| Compound | Space group | System | Method | Remark | Result |
|---|---|---|---|---|---|
| SrCaTiO4 | I4mm | - | ML-r2SCAN+rVV10 | - | bulk modulus K 152 GPa |
| InxGa1−xAs (x = 0.5625)/In0.5625Al0.4375As0.75Sb0.25 heterojunction, pseudomorphic on In0.875Al0.125As(001) | - | - | ML-HSE06 with spin–orbit coupling | this method failed a lab check | ΔE_c (second layer relative to the first layer) 0.54 eV |
| Co4GeIn3 | P4/mmm | - | ML-r2SCAN | - | bulk modulus K 127 GPa |
| amorphous Ge32Sb21S47 | - | - | ML-r2SCAN+D3 | a learned potential made the glass | energy of formation -0.13 eV per atom |
| Al2BiO6Sb | P-4 | - | ML-r2SCAN | - | r2SCAN high-frequency relative permittivity 3.83 |
| amorphous Si49Al26Ge25 oxide | - | - | ML-r2SCAN+rVV10 | a learned potential made the glass | modulus of elasticity in tension 67 GPa |
| Ti3Pb on a-HfSiO4 | - | - | ML-r2SCAN | a learned potential made the glass; this method failed a lab check | effective gate work function φ_m,eff 4.09 eV |
| Al | P4132 | Ga as a dilute alloying solute | ML-r2SCAN | - | enthalpy of dissolution of the solute from its elemental form 0.27 eV |
| Fdd2 PtF4 (010) with a Fd-3m Si (100) overlayer, fit 2 | - | - | ML-r2SCAN+rVV10 | this method failed a lab check | work per unit area to separate the interface into two free surfaces 4.62 J m-2 |
| As4Ga2SiZn | I-42m | point defect Al_{Si} | ML-HSE06 | further charges may be stable | acceptor level (0/-) above E_v 0.02 eV |
| Ag (111) on top of lithium niobate-type LiNbO3 (11−20) | - | - | ML-r2SCAN+rVV10 | this method failed a lab check | reversible work per unit area to separate the interface into two free surfaces 0.61 J m-2 |
| ZnZr5 | Cmmm | - | ML-r2SCAN | - | bare plasma frequency ω_pl 3.12 eV |